AlNa2CsSe3 (space group Pmmn, orthorhombic) by ML-r2SCAN+rVV10 shifted to the HSE06 gap => refractive index at 589 nm 2.10
Zr6GeAuIr2 (space group R3) by ML-r2SCAN => mean interband ε2 from 800 to 2500 nm 44.4
Bi3V4Sr2As (space group P-4m2, tetragonal) by ML-r2SCAN => resistivity times mean free path along best axis 26.8 ×10⁻¹⁶ Ω m²
Ga3Fe4Cu (space group I4/mmm, tetragonal) by ML-r2SCAN => lead of parallel spins over the best other order 0 meV per magnetic atom
BiCo3In (space group C2/m, monoclinic) by ML-r2SCAN => universal anisotropy index 2.79
In3La2Ca (space group P4/mmm, tetragonal) by ML-r2SCAN => Debye temperature 204 K
CdSeHCl (space group P6_3mc, hexagonal) by ML-r2SCAN, of the electrons alone, at long wavelengths => refractive index 2.03
RbVN2 (space group I-42d) by ML-r2SCAN+rVV10 => distance to the next valence band 0.004 eV
GaInZnTe2Se2 (space group C2, monoclinic) by ML-r2SCAN => r2SCAN gap without the coupling 1.36 eV
Au4CuMgBa16 (space group Ibam, orthorhombic) by ML-r2SCAN+rVV10 => magnetisation 0.009 T
Y7GaNb8O32 (space group P1) by ML-r2SCAN shifted to the HSE06 gap => direct absorption at 589 nm 0.0 per μm
K2GeTe3 (space group C2/m, monoclinic) by ML-HSE06 => predicted least direct gap 1.31 eV